These calculated values have been blurred a little, so none is exact.

The upper bound for the barrier height of long-range 3-D migration obtained with approximate DFT (r2SCAN) for the Al–vacancy pair moving on the Ti sublattice in orthorhombic titanium disilicide (TiSi2) (Fddd, C54) is 4.10 eV.
The approximate hybrid DFT (HSE06) prediction for the E_bind for neutral pair from neutral constituents (energy released on pairing) of N on O's site next to Sr on La's site in hexagonal La2O3 (P-3m1) (remark: the host may rearrange around N_O–Sr_La(0)) is about 1.4 eV.
Result for the interface between In0.25Ga0.75N and the GaN(0001) substrate, approximate hybrid DFT (HSE06) level, valence band offset ΔEv (positive if lower in GaN): about 0.19 eV.
The approximate hybrid DFT (HSE06) result for the E_bind for neutral pair from neutral constituents (energy released on pairing) of the (Vac_{W} + Mo_{W}) complex in 2H-tungsten(IV) sulfide is about 0.25 eV.
The approximate r²SCAN+rVV10 with HSE06 band edges prediction for the valence band offset ΔEv (positive if lower in SrBi2Ta2O9) of the cubic Cs2TeBr6(100)/orthorhombic SrBi2Ta2O9(100) heterojunction is 0.75 eV.
Q: What is the approximate PBE0 E_bind for (C_{N}-Mg_{B})′′ formed from C_{N}′ + Mg_{B}′ (energy released on pairing) for C on N's site next to Mg on B's site in h-BN (P63/mmc) (remark: C_N–Mg_B(-2) has rearranged away from the named sites)? A: about 0.5 eV.
Note on sample 12 of the a-Ti0.50(Si,Ge)0.50/Si0.5Ge0.5 contact stack with Sb in place of Si in the amorphous layer (site 6, coordination shell of 4 Ti, 1 Ge and 1 Si): segregation energy with respect to a bulk site with approximate r²SCAN (VASP, relaxed) is about -1.2 eV.
The approximate r²SCAN (VASP, unrelaxed) number for the segregation energy with respect to a bulk site of the sulfur dopant replacing silicon at site 1 of atomic plane 3 (coordinated by 4 Si) at the interface between silicon and amorphous Ti0.50Si0.50, wide sample 7 is -1.07 eV.
At the approximate r²SCAN+rVV10 with HSE06 band edges level, the conduction band offset ΔEc (positive if lower in NaLuS2) for the cubic BaTe(100)/rhombohedral NaLuS2(10-14) heterojunction is about -0.19 eV.
Turning to amorphous SiO2 with an In3Ru overlayer (remark: a learned potential made the glass), the approximate DFT (r2SCAN) rigid work of separation amounts to about 0.3 J m⁻².
Question: For the (N_{i} + Ge_{Al}) complex in aluminium nitride (AlN), what is the ε(+/2+) − Ev in approximate PBE0? Answer: 2.21 eV.
The entry for Ge on (001)-oriented Si0.25Ge0.75 with Pb occupying Ge or Si lattice sites at the interface (at a coverage of 1.59 × 10¹⁴ atoms cm⁻²) (remark: the alloy is an ordered stand-in) records the approximate hybrid DFT (HSE06) E_seg (from bulk Ge) as about -0.05 eV.
Applied to Cl as an interstitial at the interface of Ge on Si(110) (0.8×10¹⁴ per cm²) (remark: another sort of site lies lower), approximate DFT (r2SCAN) gives the E_seg (from bulk Si) as -0.19 eV.
